Estimates, from a fitted model

Columns: ML-estimated band gap [eV]; ML-estimated thermal conductivity [W/(cm K)]; ML-estimated tensile modulus [GPa]
Li1.2Y0.19Nb0.81Cl6: 3.06, 0.0082, 22
europium chromium oxide (Eu0.5Cr1.5O3) (P-31c, trigonal): 1.76, 0.052, 220
S3SrTe2: 1.62, 0.0103, 40
cesium rubidium arsenide (Cs0.1Rb0.9As2): 1.20, 0.0069, 20
Cs2WO1.93Cl4.07: 3.12, 0.0056, 14
Cs2Pb2I3Cl3 (Pm-3m): 2.15, 0.00378, 21
tin indium lead selenide (SnIn2PbSe6): 1.29, 0.0055, 40
CuLiO4P: 3.29, 0.0380, 120